ML estimates for possibly hypothetical materials (not first-principles results)

ML-r2SCAN+U and HSE06 run on Co3MnTe4 [#215] finished: absolute value of the hydrostatic piezoelectric modulus d_h = 0.39 pC/N
ML-r2SCAN run on CaAsTe [#5] finished: absolute value of the hydrostatic piezoelectric modulus d_h = 2.50 pC/N